Estimates, from a fitted model

Columns: ML-estimated rigidity modulus [GPa]; ML-estimated melting temperature T_m [K]; ML-estimated heat of formation [eV/atom]; ML-estimated elastic modulus [GPa]; ML-estimated total thermal conductivity [W/(m K)]
rubidium copper trifluoride (Pm-3m, no. 221): 29.3, 1100, -2.40, 76, 2.3
MgV2: 43.0, 1500, 0.08, 108, 17
Ti(SeO4)2: 33.5, 840, -1.36, 85, 2.9
silver mercury indium selenide AgHgInSe3: 13.8, 1000, -0.38, 37.9, 0.52
ZnSnSbP: 30.1, 930, -0.20, 78, 3.0
intermetallic CePt0.96Pd0.04: 25.9, 1900, -1.10, 69, 12
samarium aluminum sulfide SmAlS3 (Pnma, no. 62): 41.7, 1500, -1.87, 103, 1.4
selenium tetrafluoride: 7.0, 250, -1.68, 17.9, 1.3